ML estimates for real and hypothetical materials (not calculations).

MgGa2GeP4 [I-42m] by ML-HSE06 => estimated band gap E_g 2.1 eV
rhombohedral MnSc2TiO6 [R3, rhombohedral] by ML-HSE06 => estimated band gap E_g 3.7 eV
monoclinic Cd2Zn2NSeSBr [Pc, monoclinic] by ML-DD-r2SCANH with spin-orbit coupling => estimated band gap E_g 2.6 eV
Nb2BiO6Br [Imma] by ML-G0W0 with spin-orbit coupling => estimated band gap E_g 2.9 eV
monoclinic Ag2PdBr6 [P21/c, monoclinic] by ML-HSE06 => estimated band gap E_g 1.1 eV
tetragonal BaSrAu4O8 [I-4, tetragonal] by ML-HSE06 => estimated band gap E_g 3.2 eV
trigonal Ta2CTeS [P3m1, trigonal] by ML-HSE06 => estimated band gap E_g 0.0 eV
Ag3V4F12 [Im-3] by ML-HSE06 => estimated band gap E_g 0.0 eV
monoclinic Rb2Cr2TiSe6 [C2/m, monoclinic] by ML-DD-r2SCANH with spin-orbit coupling => estimated band gap E_g 1.4 eV
YScO2(O2) [P2/m] by ML-HSE06 => estimated band gap E_g 5.2 eV
Sr3AcMn2O8 [Amm2] by ML-HSE06 => estimated band gap E_g 0.0 eV
SrTi9Cu11Sb14 [P3m1] by ML-HSE06 => estimated band gap E_g 0.0 eV
Ra2ErSbO6 [Fm-3m] by ML-HSE06 (remark: 4f levels left out) => estimated band gap E_g 5.4 eV
monoclinic CaIn2F8 [P21/c, monoclinic] by ML-HSE06 => estimated band gap E_g 6.5 eV
Sm2Te3 [Immm] by ML-HSE06 (remark: 4f levels left out) => estimated band gap E_g 1.1 eV
rhombohedral Ra2Sr2Hf5Mg2TiO18 [R3m, rhombohedral] by ML-DD-r2SCANH with spin-orbit coupling => estimated band gap E_g 5.6 eV